Throughout this document, values are a machine-learned model's estimates of what the named functional would produce, not calculations or measurements. Some random noise has been added.

Using estimated HSE06, we find that the neutral binding energy (referenced to the two isolated neutral defects, positive if pairing is favoured) for the O_i defect in the first coordination shell of the Ti_i defect in InGaZnO4 (P2/m) is about 4.7 eV.
In the case of substitutional F on the As site paired with Al at an interstitial site at nearest-neighbour distance in AlAs (F-43m) (remark: all defects neutral), the pair binding energy from estimated HSE06 is 2.1 eV.
Result for vanadium on the Zn sublattice and the Pt-on-Zn substitution in adjacent positions in the ZnS lattice, estimated HSE06 level, complex binding energy (sum of the two neutral formation energies minus that of the neutral pair): about 2.31 eV.
For In(101) on BaF2(111) (fluorite structure) with F at 0.43 monolayer coverage where the two meet (remark: not checked against measurements), the estimated r2SCAN relaxed separation work is 0.4 J/m².
